Surrogate-model predictions

Q: What does ML-estimated r2SCAN+rVV10 give for rhenium (0001) on ruthenium monosilicide (110) (remark: this method has passed no lab check, and failed one on pairs that react)?
A: The work of separation is 4.7 J/m².

Q: What does ML-estimated r2SCAN+rVV10 give for RuAl(110) on Ti2N(110) (anti-rutile structure) (remark: this method has passed no lab check, and failed one on pairs that react)?
A: The work of separation is 3.6 J/m².

Task: estimate the ML-estimated r2SCAN+rVV10 result for hexagonal Sc5Si3 (10-10) on cubic YPd3 (110).
Answer: work of separation 3.9 J/m²

Task: estimate the ML-estimated r2SCAN+rVV10 result for P63/mmc Ru(10-10) on P63/mmc LaSeF(0001) (remark: this method failed a lab check: work of separation).
Answer: work of separation 1.2 J/m²

Q: What does ML-estimated r2SCAN+rVV10 give for orthorhombic nickel germanide (101) on orthorhombic antimony selenide (101) (remark: this method failed a lab check: work of separation)?
A: The work of separation is 1.2 J/m².

Task: estimate the ML-estimated r2SCAN+rVV10 result for P-3m1 La2O2Se(01-11) on I41/amd BaCu2O2(001).
Answer: work of separation 1.1 J/m²

Q: What does ML-estimated r2SCAN+rVV10 give for titanium dioxide (101) (I4_1/amd) on cubic zinc gallate (111)?
A: The work of separation is 1.4 J/m².

Task: estimate the ML-estimated r2SCAN+rVV10 result for cubic YNiBi (110) on δ-ZnCl2 (010).
Answer: work of separation 1.2 J/m²

Task: estimate the ML-estimated r2SCAN+rVV10 result for orthorhombic dimolybdenum carbide (111) on hexagonal zinc (0001).
Answer: work of separation 2.9 J/m²

Q: What does ML-estimated r2SCAN+rVV10 give for fcc gold (110) on rhombohedral RbHoS2 (0001) (remark: this method failed a lab check: work of separation)?
A: The work of separation is 0.4 J/m².

Task: estimate the ML-estimated r2SCAN+rVV10 result for cubic Ir3Ge7 (110) on hexagonal titanium (10-10).
Answer: work of separation 4.1 J/m²

Task: estimate the ML-estimated r2SCAN+rVV10 result for bcc potassium (100) on tetragonal Ca2ZnN2 (001) (remark: this method failed a lab check: work of separation).
Answer: work of separation 0.4 J/m²

Q: What does ML-estimated r2SCAN+rVV10 give for Fd-3m Ti2C(110) on P63/mmc Tl(10-11)?
A: The work of separation is 2.6 J/m².

Q: What does ML-estimated r2SCAN+rVV10 give for hexagonal PtSb (10-10) on tetragonal InGaAs2 (001) [zincblende (100)] (remark: this method failed a lab check: work of separation)?
A: The work of separation is 0.7 J/m².

Q: What does ML-estimated r2SCAN+rVV10 give for L12 trinickel silicide (111) on zinc-blende zinc telluride (111)B (remark: this method failed a lab check: work of separation)?
A: The work of separation is 1.3 J/m².

Q: What does ML-estimated r2SCAN+rVV10 give for orthorhombic chromium monoboride (021) on hexagonal perovskite Ba5Ta4O15 (0001) (remark: this method failed a lab check: work of separation)?
A: The work of separation is 0.6 J/m².